A fitted model's guesses for known or invented materials.

formula	symmetry	theory	remark	result
Y₅Si₃ in contact with H-terminated diamond(001)	-	ML-r2SCAN with HSE06 band edges	this method failed a lab check	Schottky barrier height for electrons 3.62 eV
Cu₁₂Al₈Rb₃CsS₂₀	P1	ML-DFT (r2SCAN)	without LO-TO splitting	highest optical phonon frequency at Γ 494 cm-1